| formula | space group | system | theory | ionization potential [eV] |
|---|---|---|---|---|
| monoclinic Cd₂MgO₆W | P2₁/c, monoclinic | (010) surface | ML-r2SCAN+rVV10 | 6.75 |
| monoclinic Ag₂HgO₂S₂Si | C2, monoclinic | (100) surface | ML-r2SCAN | 5.45 |